Properties predicted by machine learning for known or invented materials (not calculations)

ML-r²SCAN+rVV10 predicts that LiSr2LaTe4 in P2/m (temperature: 300) has an isotopically pure average lattice thermal conductivity at 300 K (r2SCAN, BTE) of 1.69 W/m·K.